formula  space group  case  theory  remark  result
FeB2  R-3m  neutral B vacancy, B-rich  ML-r²SCAN  -  defect formation energy 1.03 eV
CaRhSn  Pnma  (101) surface  ML-RPBE  -  E_ad of O using RPBE -0.55 eV
amorphous As87Ta13 oxide  -  -  ML-r²SCAN  a learned potential made the glass  formation energy E_f -1.96 eV atom⁻¹
Sb₂O₃ (100)–Cd (0001) interface  -  -  ML-r2SCAN+rVV10 with HSE06 band edges  -  n-type Schottky barrier 0.96 eV
amorphous Y–P (33 at.% Y and 67 at.% P, 2.861 g/cm3)  -  -  ML-r²SCAN  a learned potential made the glass  ε_s 19.6
Zr2CuSn4  Cmcm  (111) surface  ML-r²SCAN  -  WF 4.21 eV
CsS (011) on top of MgS (100), fit 2  -  -  ML-r2SCAN+rVV10 with HSE06 band edges  -  valence band offset of the film with respect to the substrate 2.20 eV
orthorhombic Sb₄SnO₇  Pmn2₁, no. 31  hafnium incorporated on the antimony sublattice, Δμ at the growth limit of lowest defect ΔH_f  ML-r2SCAN with HSE06 band edges  further charges may be stable  defect formation energy at mid-gap 1.98 eV
YVO4  Cmcm  Si on V's site  ML-HSE06  further charges may be stable  trap level E_t − E_v (0/−1) 1.19 eV
cubic ordered Zn₀.₂₅Cd₀.₇₅Te  P4̄3m, no. 215  tellurium hopping between interstitial positions, path: the easiest  ML-HSE06 on a learned potential's paths  -  migration energy 0.26 eV
amorphous Ag68Sr32 oxide  -  -  ML-r²SCAN  a learned potential made the glass  ε_s 15.7
amorphous La52Sb48 oxynitride with 10% N  -  -  an ML model of a learned potential  -  ρ_mass 5.49 g/cm³
tetragonal LaMg₄Zr₄Zn₃Cu₄  I4₁md, no. 109  -  ML-PBEsol  -  electrical resistivity at 300 K 72 μΩ-cm
monolayer BiOCl on graphite  -  -  ML-r2SCAN+rVV10 with HSE06 band edges  this method failed a lab check  n-type Schottky barrier -0.01 eV
TiAl₃ (112)/Ba₂HfS₄ (001) contact  -  -  ML-r2SCAN+rVV10 with HSE06 band edges  this method failed a lab check  n-type Schottky barrier -0.75 eV
Sc2AuRh3  Fmmm  -  ML-r²SCAN  -  ω_p 3.85 eV
SnGe  Pmma  -  ML-r²SCAN  -  electrical resistivity at 300 K 31.1 μΩ-cm
amorphous Ga–Te–Se (30 at.% Ga, 36 at.% Te and 34 at.% Se)  -  -  ML-r2SCAN+rVV10  a learned potential made the glass  mass density ρ_m 5.07 g/cm³
cubic SrFe₄Sb₁₂  Im3̄, no. 204  (100) facet  ML-RPBE  -  ΔE_ads(OH) at the RPBE level -0.23 eV
orthorhombic ordered Mg₀.₅Cd₀.₅S  Pna2₁, no. 33  sulfur on the cadmium site  ML-HSE06  further charges may be stable  trap level E_t − E_v (+1/0) 0.98 eV
BaSn(ScO3)2  Fdd2  -  ML-HSE06  -  predicted E_gap 4.91 eV
amorphous zirconium silicon lanthanum hafnium oxide (Si/(Zr+Si+La+Hf) = 0.27, Hf/(Zr+Si+La+Hf) = 0.1, La/(Zr+Si+La+Hf) = 0.09)  -  -  ML-r2SCAN+rVV10  a learned potential made the glass  mass density ρ_m 5.14 g/cm³
Mg4Ti3O10  C2  -  ML-DD-r2SCANH with spin-orbit coupling  -  predicted E_gap 5.80 eV
amorphous W–P–Te–Se (12 at.% W, 29 at.% P, 32 at.% Te and 27 at.% Se)  -  -  ML-r2SCAN with HSE06's shift  a learned potential made the glass; this method failed a lab check  predicted Tauc gap energy E_T 0.96 eV
Y (101̄0)/1L GeS junction  -  -  ML-r2SCAN+rVV10  -  unrelaxed work of separation W_sep 5.11 J m-2
Cs11Na3SbPd2  P63/mmc  -  ML-r2SCAN+rVV10  -  modulus of rigidity (G) 3.60 GPa
cubic spinel CuCr₂O₄  -  -  ML-PBEsol+U  -  clamped-ion dielectric permittivity ε(∞) 9.4
monoclinic KRbSc₂Cd₂Te₆  C2/m, no. 12  -  ML-HSE06  -  predicted E_gap 1.70 eV
P63/mmc TiSe(10-10) on I4/mmm TiGa3(001)  -  -  ML-r2SCAN+rVV10  this method failed a lab check  W_sep 1.78 J m-2
tetragonal AuFe₅O₈  P4̄2m, no. 111  one iron and one gold atom with their lattice sites swapped, charge: 0  ML-r2SCAN+rVV10  -  formation energy of a close antisite pair 0.92 eV
tetragonal Os₃TiO₈  I4̄2m, no. 121  one titanium and one osmium atom with their lattice sites swapped, charge: 0  ML-r²SCAN  -  formation energy of a close antisite pair -0.03 eV
orthorhombic Ce₃Nd₁₈Ta₂Se₂₈  Amm2, no. 38  -  ML-r²SCAN  -  ΔE_f -2.08 eV atom⁻¹